ML-r²SCAN+rVV10 with HSE06 band edges gives the hexagonal MoC(11-20)/cubic ZnAl2O4(110) interface (remark: this method failed a lab check) an electron barrier of 2.39 eV.

ML-r²SCAN with HSE06's shift gives amorphous Hf61Ti27Y12 oxide (remark: a learned potential made the glass; this method failed a lab check) an estimated Tauc gap of 4.35 eV.

ML-DFT (r2SCAN) gives MnCo3 (P-6m2) an estimated band gap of 0.00 eV.

ML-DFT (r2SCAN) predicts that Sr2CoAuN (P4/mmm) has a formation energy of -0.64 eV per atom.

ML-r²SCAN on a learned potential's paths gives interstitial Ba (Ba_i) diffusion in BaLaO(BO3) (Pnma) (ion charge: 2, path: the easiest) a migration barrier of 0.39 eV.

ML-DFT (r2SCAN) gives CaB2H8 (P321) a mean electron effective mass of 0.95 electron masses.

ML-r²SCANh predicts that Al2Se5 (C2) (remark: without LO-TO splitting) has a highest zone-center phonon frequency of 426 cm⁻¹.

ML-DFT (r2SCAN) predicts that SiAs3 (R-3m) has a shear modulus of 17.5 GPa.

ML-r²SCAN+rVV10 predicts that amorphous Si0.48Zn0.36Al0.16O1.56 (remark: a learned potential made the glass) has a Young's modulus of 77 GPa.

ML-DFT (r2SCAN) predicts that Zn2P (P4/nmm) has a formation energy of -0.05 eV per atom.

ML-hybrid DFT (HSE06) predicts that Zn3MgO4 (P4/nmm) has an estimated band gap of 2.82 eV.

ML-r²SCAN+rVV10 predicts that amorphous Zr39Cu33Zn28 oxide (remark: a learned potential made the glass) has a formation energy of -2.51 eV/atom.